Predictions of a model fitted to DFT for known or invented materials (not first-principles results):

Calculations on monoclinic C10H8P8Ni (space group C2/c) with ML-r2SCAN + spin-orbit coupling yield a valence spin splitting of 0.00 meV. With ML-r2SCAN + spin-orbit coupling, we obtain for GeO (space group Pbcm) a valence spin splitting of 0.00 meV. With ML-r2SCAN + spin-orbit coupling, we obtain for rhombohedral Er2KNaSe4 (space group R-3m) a valence spin splitting of 0.00 meV. With ML-r2SCAN + spin-orbit coupling, we obtain for tetragonal MoO6Sc2 (space group P4_2/mnm) a valence spin splitting of 0.00 meV.